# Learned estimates of DFT results for real and hypothetical materials (not simulated directly)

Calculations on Cu1 O6 Os2 (Immm, orthorhombic) with ML-hybrid DFT (HSE06) yield a predicted band gap of 0.06 eV.
With ML-hybrid DFT (HSE06), we obtain for Cs1 N15 Th2 (Pnma, orthorhombic) a predicted band gap of 4.19 eV.
With ML-hybrid DFT (HSE06), we obtain for C<sub>2</sub>H<sub>4</sub>CuN<sub>8</sub>O<sub>2</sub> (P-1, triclinic) a predicted band gap of 3.71 eV.
Calculations on CsRbLa2O4 (R-3) with ML-hybrid DFT (HSE06) yield a predicted band gap of 4.24 eV.
With ML-hybrid DFT (HSE06), we obtain for Ag1 Li1 Na1 O9 Sb3 (Pn-3, cubic) a predicted band gap of 2.07 eV.
With ML-G0W0 with spin-orbit coupling, we obtain for K1 O3 Rb5 (P2/m, monoclinic) a predicted band gap of 2.99 eV.
Calculations on K1 O20 Sc2 Sn8 Tl1 (P2<sub>1</sub>, monoclinic) with ML-hybrid DFT (HSE06) yield a predicted band gap of 3.10 eV.
With ML-hybrid DFT (HSE06), we obtain for ordered Ga<sub>0.5</sub>Al<sub>0.5</sub>PO<sub>4</sub> (P-1, triclinic) a predicted band gap of 6.42 eV.